ML-r²SCAN shifted to the HSE06 gap predicts that Ta2MoO8 [#12] has an onset of direct absorption at 10 per μm of 4.14 eV.
ML-r²SCAN+rVV10 shifted to the HSE06 gap gives C12H9FOS2 [#4] an onset of direct absorption at 10 per μm of 3.37 eV.
ML-r²SCAN shifted to the HSE06 gap predicts that SrYFeO4 [#14] has an onset of direct absorption at 10 per μm of 4.39 eV.
ML-r²SCAN+rVV10 shifted to the HSE06 gap gives CuCdSi3As5 [#4] an onset of direct absorption at 10 per μm of 2.14 eV.
ML-r²SCAN shifted to the HSE06 gap predicts that AgCuSb2S4 [#11] has an onset of direct absorption at 10 per μm of 2.14 eV.
ML-r²SCAN+rVV10 shifted to the HSE06 gap predicts that Y2BeTe4 [#62] has an onset of direct absorption at 10 per μm of 2.76 eV.
ML-r²SCAN shifted to the HSE06 gap predicts that SrPo2O6 [#162] has an onset of direct absorption at 10 per μm of 2.49 eV.
ML-r²SCAN shifted to the HSE06 gap predicts that KF2 [#139] has an onset of direct absorption at 10 per μm of 4.51 eV.
ML-r²SCAN shifted to the HSE06 gap predicts that K2CdZn2O4 [#12] has an onset of direct absorption at 10 per μm of 4.15 eV.
ML-r²SCAN+rVV10 shifted to the HSE06 gap predicts that KGdTeSe [R3m] has an onset of direct absorption at 10 per μm of 2.83 eV.
ML-r²SCAN shifted to the HSE06 gap gives Ca2NpPuO6 [#14] an onset of direct absorption at 10 per μm of 2.82 eV.
ML-r²SCAN shifted to the HSE06 gap gives CsAgCeF6 [P312] an onset of direct absorption at 10 per μm of 3.69 eV.